| crystal | symmetry | case | functional | remark | result |
|---|---|---|---|---|---|
| monolayer SnO/MoSi2(110) interface | - | - | ML-r2SCAN+rVV10 | - | unrelaxed work of separation W_sep 1.30 J m-2 |
| PdN2S2 | C2/m | S vacancy | ML-HSE06 | further charges may be stable | ε(+/0) − Ev 0.72 eV |
| Pb3Cu8ZnO8 | C2, no. 5 | - | ML-HSE06 | - | ion-clamped dielectric constant 6.06 |
| platinum dibismuthide | I4_122, no. 98 | - | ML-HSE06 | - | predicted bandgap 0.00 eV |
| CaSi2O5 | P-1 | O migration by the interstitial mechanism, charge: 1, path: the easiest | ML-r2SCAN on a learned potential's paths | - | migration barrier Em 0.64 eV |
| P-62m Pd2Si(11-21) on P-3m1 CaMg2N2(0001) | - | - | ML-r2SCAN+rVV10 | this method failed a lab check | W_sep 1.50 J m-2 |
| Zr(0001)/rhenium trioxide-structured ReO3(110) interface | - | - | ML-r2SCAN+rVV10 | this method failed a lab check | W_sep 5.09 J m-2 |
| cubic NbN(100) contact to trigonal SrMg2N2(0001) | - | - | ML-r2SCAN+rVV10 with HSE06 band edges | this method failed a lab check | Ec − EF at the interface 1.08 eV |